In place of calculations or measurements, all entries below give a machine-learned model's estimate of what the named method would yield. Some random noise has been added.

If ML-r2SCAN+rVV10 is used for the In(101)/HfSiO4(101) (zircon structure) junction incorporating Cl at 11.4 atoms per nm² (remark: this method failed a lab check: a work of adhesion's change between two substrates), the resulting relaxed separation work (lower of the values for leaving the impurity on the film or on the substrate) is 0.9 J/m2.
At the ML-r2SCAN+rVV10 level, the relaxed interfacial work of separation for Os(0001) on PdCoO2(01-12) (delafossite structure) with 5.8 atoms/nm² of H where the two meet (remark: this method has passed no lab check, and failed one on pairs that react) is about 1.8 J/m2.
The relaxed adhesion energy (work per area to split the interface, minimized over which surface keeps the impurity) obtained with ML-r2SCAN+rVV10 for the Cu(001)/TaN-ended Ta2N(-12-11) (ε-Fe2N structure) interface with H impurities at 6.9e14 cm⁻² (remark: this method has passed no lab check, and failed one on pairs that react) is 2.2 J/m².
If you need the relaxed work of adhesion for Co(0001) on corundum-type In2O3(01-12) with O at 3.1 atoms per nm² between them (remark: this method failed a lab check: a work of adhesion's change between two substrates), ML-r2SCAN+rVV10 gives 1.45 J/m².
Note on an interface holding O at a coverage of 1.62 ML between Na(110) and C54-type TiSi2(001) (remark: not checked against measurements): work of adhesion (energy per area to part the interface into relaxed surfaces, leaving the impurity where the energy is lower) with ML-r2SCAN is about 1.2 J/m².
For the relaxed separation work of a film of Pt(111) on Ga-ended 211 MAX-type Ti2GaC(0001) with O at a coverage of 0.56 ML at the interface (remark: not checked against measurements), ML-r2SCAN yields 2.34 J/m².
Note on Ru(0001)/fluorite-type CaF2(111) with 1.0e15 Cr atoms per square centimetre between film and substrate (remark: this method failed a lab check: a work of adhesion's change between two substrates): work of separation after relaxation with ML-r2SCAN+rVV10 is about 0.85 J/m2.
Here the relaxed adhesion energy (work per area to split the interface, minimized over which surface keeps the impurity) for the Ir(001)/Fe2P-type Pd2Si(10-11) junction incorporating 1.1e15 atoms/cm² of Cl (remark: this method has passed no lab check, and failed one on pairs that react) is given by ML-r2SCAN+rVV10 as 1.2 J/m².
For CuAu(101) on rutile-type ZnF2(110) with 8.1 atoms of P per square nanometre between them (remark: not checked against measurements), the ML-r2SCAN film-substrate work of separation (including relaxation, with the impurity remaining on the surface where it is more stable) is 0.14 J/m².
For reference, the ML-r2SCAN+rVV10 relaxed separation energy per unit area for the Cu(001)/sinoite-type Si2N2O(010) stack with 5.8 atoms of S per square nanometre between the layers (remark: this method failed its lab check) is 0.9 J/m2.
In this work, the relaxed work of adhesion for a layer of Ag(111) on a substrate of B-ended CuAl2-type W2B(001) with N at an areal density of 4.3 nm^-2 sandwiched between them (remark: this method has passed no lab check, and failed one on pairs that react) at the ML-r2SCAN+rVV10 level is about 1.5 J/m2.
The ML-r2SCAN number for the relaxed work of adhesion of a layer of Sn(100) on a substrate of SiO2(111) (α-cristobalite structure) with 0.67 ML of O sandwiched between them (remark: not checked against measurements) is about 0.61 J/m².
Within ML-r2SCAN+rVV10, the separation energy per unit area (after relaxation, impurity kept on the side that minimizes the energy) for Ni2B(101) (CuAl2 structure) coated with Rh(111), with 7.1 H atoms per square nanometre at the boundary (remark: this method has passed no lab check, and failed one on pairs that react) comes to about 3.8 J/m2.
Density functional theory with ML-r2SCAN+rVV10 puts the impurity-modified work of separation for Zn(0001)/β-gallia-type Ga2O3(100) with a sheet density of 8.5e14 Ti atoms per cm² between film and substrate (remark: this method failed a lab check: a work of adhesion's change between two substrates) at 1.9 J/m².
The ML-r2SCAN+rVV10 functional places the relaxed interfacial work of separation for an interface holding S impurities at 4.9e14 cm⁻² between RuAl(110) and Re-ended rhenium diboride-type ReB2(0001) (remark: this method has passed no lab check, and failed one on pairs that react) at 1.88 J/m2.
Within ML-r2SCAN+rVV10, the relaxed separation energy per unit area for the Rh(001)-on-bixbyite-type Sc2O3(110) interface carrying Ti at a coverage of 0.56 ML (remark: this method failed a lab check: a work of adhesion's change between two substrates) comes to 2.63 J/m2.
The ML-r2SCAN+rVV10 data give the relaxed adhesion energy (work per area to split the interface, minimized over which surface keeps the impurity) for AgMg(110)/ZrO2(111) (baddeleyite structure) with C at a dose of 1.0e15 cm^-2 between film and substrate (remark: this method failed a lab check: a work of adhesion's change between two substrates) as 1.0 J/m2.
